Machine-learning estimates, not calculations

Formula, Functional, Remark, Interfacial work of separation [J m-2]
hexagonal ScB₂(101̄1)/body-centered cubic Ta(111) interface, surrogate r²SCAN+rVV10, -, 3.55
I4/mmm Ba2ZrS4(001) on F-43m ZnSe(100), surrogate r²SCAN+rVV10, -, 0.65
hexagonal BaAg₅(101̄0)/cubic LaCd(100) interface, surrogate r²SCAN+rVV10, -, 1.98
I41/amd MoB(001) on P42/mnm MoO2(001), surrogate r²SCAN+rVV10, -, 2.16
orthorhombic CuSe₂(001)/orthorhombic RuB₂(100) interface, surrogate r²SCAN+rVV10, -, 2.08
PbO(001) with a Tl(0001) overlayer, surrogate r²SCAN+rVV10, this method failed a lab check: a work of adhesion's change between two substrates, 0.39
Pnma MoO3(100) on Pnma YCuS2(100), surrogate r²SCAN+rVV10, -, 0.6
α-B₆O(101̄1)/monoclinic ZnSiO₃(100) interface, surrogate r²SCAN+rVV10, -, 2.56
hexagonal VP(101̄0)/hexagonal NbAu₂(101̄0) interface, surrogate r²SCAN+rVV10, -, 4.04
tetragonal Nb₅Se₄(100)/orthorhombic ZrGeTe₄(010) interface, surrogate r²SCAN+rVV10, this method failed a lab check: work of separation, 0.19
A15 W(110)/body-centered cubic Na(100) interface, surrogate r²SCAN+rVV10, -, 1.35
F-43m CdS(110) on P63mc BeO(10-10), surrogate r²SCAN+rVV10, -, 0.42
hexagonal Zr(101̄0)/cubic LaNi₂(100) interface, surrogate r²SCAN+rVV10, -, 3.5
Fddd RuAl2(111) on Pmn21 Cu2CdSiSe4(010), surrogate r²SCAN+rVV10, -, 1.15
C-ended Ti₃AlC(001) with a Pt(111) overlayer, surrogate r²SCAN+rVV10, "this method has passed no lab check, and failed one on pairs that react", 4.73
tetragonal Ag₂BaGeS₄(100)/rhombohedral La₂GeI₂(0001) interface, surrogate r²SCAN+rVV10, -, 0.21